Machine-learning estimates, not calculations

[ML-r2SCAN+rVV10] NdHg (110) on a Cr₃C₂ (100) substrate: work per unit area to separate the interface into two free surfaces = 3.17 J m⁻²
[ML-r2SCAN+rVV10] TiC (100) on an AlN (101̄0) substrate (remark: this method failed a lab check: work of separation): work per unit area to separate the interface into two free surfaces = 1.55 J m⁻²
[ML-r2SCAN+rVV10] Fm-3m Pd(110) on P4/nmm PaAs2(001): work per unit area to separate the interface into two free surfaces = 3.19 J m⁻²
[ML-r2SCAN+rVV10] I4/mmm NbGa3(101) on P42/mnm Ti2N(210): work per unit area to separate the interface into two free surfaces = 3.24 J m⁻²
[ML-r2SCAN+rVV10] FeAl₆ (100) on a TaRu (101) substrate: work per unit area to separate the interface into two free surfaces = 3.74 J m⁻²
[ML-r2SCAN+rVV10] Ce(001) on MoSi2(110) (molybdenum disilicide structure) (remark: this method has passed no lab check, and failed one on pairs that react): reversible work per unit area to separate the interface into two free surfaces = 2.93 J m⁻²
[ML-r2SCAN+rVV10] HfW₂ (111) on a Bi₂OS₂ (001) substrate (remark: this method failed a lab check: work of separation): work per unit area to separate the interface into two free surfaces = 3.29 J m⁻²
[ML-r2SCAN+rVV10] TiAl (101) on a MgAg (110) substrate: work per unit area to separate the interface into two free surfaces = 2.29 J m⁻²
[ML-r2SCAN+rVV10] YCu₅ (0001) on a cubic CdSe (100) substrate (remark: this method failed a lab check: work of separation): work per unit area to separate the interface into two free surfaces = 1.99 J m⁻²
[ML-r2SCAN+rVV10] Ce (001) on Ca-terminated orthorhombic perovskite-structured CaSnO₃ (010) (remark: this method failed a lab check: a work of adhesion's change between two substrates): reversible work per unit area to separate the interface into two free surfaces = 1.65 J m⁻²
[ML-r2SCAN+rVV10] Cu₃Sn (100) on a LaRh₂ (110) substrate: work per unit area to separate the interface into two free surfaces = 2.59 J m⁻²
[ML-r2SCAN+rVV10] Fd-3m HfMo2(110) on Fm-3m KBr(110) (remark: this method failed a lab check: work of separation): work per unit area to separate the interface into two free surfaces = 0.68 J m⁻²
[ML-r2SCAN+rVV10] CuAu₃ (110) on a TaN (101̄1) [P6̄m2] substrate: work per unit area to separate the interface into two free surfaces = 3.5 J m⁻²
[ML-r2SCAN+rVV10] Hf (0001) on Si-terminated FeSi-structured CoSi (111) (remark: this method has passed no lab check, and failed one on pairs that react): reversible work per unit area to separate the interface into two free surfaces = 4.57 J m⁻²
[ML-r2SCAN+rVV10] AuSn₄ (001) on a Be (0001) substrate: work per unit area to separate the interface into two free surfaces = 1.33 J m⁻²
[ML-r2SCAN+rVV10] Cs₂ZrCl₆ (111) on a PbI₂ (0001) [4H polytype] substrate: work per unit area to separate the interface into two free surfaces = 0.18 J m⁻²
[ML-r2SCAN+rVV10] TaN (101̄0) [P6̄m2] on a ZnF₂ (110) substrate (remark: this method failed a lab check: work of separation): work per unit area to separate the interface into two free surfaces = 0.96 J m⁻²
[ML-r2SCAN+rVV10] CaCrO₄ (110) on a Cu₃PSe₄ (110) substrate: work per unit area to separate the interface into two free surfaces = 0.43 J m⁻²
[ML-r2SCAN+rVV10] F-43m YPtSb(110) on P3121 BeF2(01-11): work per unit area to separate the interface into two free surfaces = 1.05 J m⁻²
[ML-r2SCAN+rVV10] TaP (001) on a Mo (100) substrate: work per unit area to separate the interface into two free surfaces = 4.83 J m⁻²
[ML-r2SCAN+rVV10] BAsO₄ (100) on a BPO₄ (100) substrate: work per unit area to separate the interface into two free surfaces = 1.56 J m⁻²
[ML-r2SCAN+rVV10] Ni₃B (010) on a SrAgP (0001) substrate (remark: this method failed a lab check: work of separation): work per unit area to separate the interface into two free surfaces = 2.55 J m⁻²
[ML-r2SCAN+rVV10] P4/mmm MnIr(101) on Pnma YAlO3(110) (remark: this method failed a lab check: work of separation): work per unit area to separate the interface into two free surfaces = 1.76 J m⁻²
[ML-r2SCAN+rVV10] Fm-3m TbTe(100) on P63/mmc Ti3SiC2(0001): work per unit area to separate the interface into two free surfaces = 2.26 J m⁻²
[ML-r2SCAN+rVV10] I41/amd Mo2N(101) on Pmmn Cu3Ge(100): work per unit area to separate the interface into two free surfaces = 3.86 J m⁻²
[ML-r2SCAN+rVV10] Cu₂ZnGeSe₄ (101) on a cubic HfO₂ (111) substrate: work per unit area to separate the interface into two free surfaces = 0.69 J m⁻²
[ML-r2SCAN+rVV10] V (110) on an AuSn (0001) substrate: work per unit area to separate the interface into two free surfaces = 3.3 J m⁻²
[ML-r2SCAN+rVV10] Pm-3m HfIr3(110) on R-3c LaAlO3(11-20) (remark: this method failed a lab check: work of separation): work per unit area to separate the interface into two free surfaces = 2.31 J m⁻²
[ML-r2SCAN+rVV10] Sn (110) on a rhombohedral MoS₂ (0001) substrate (remark: this method failed a lab check: work of separation): work per unit area to separate the interface into two free surfaces = 0.38 J m⁻²
[ML-r2SCAN+rVV10] RhF₃ (101̄4) on a VFeSb (110) substrate: work per unit area to separate the interface into two free surfaces = 2.91 J m⁻²
[ML-r2SCAN+rVV10] CaAg (010) on a PdTe (101̄1) substrate: work per unit area to separate the interface into two free surfaces = 1.82 J m⁻²
[ML-r2SCAN+rVV10] Zr₂Si (001) on a LuPd (110) substrate: work per unit area to separate the interface into two free surfaces = 2.76 J m⁻²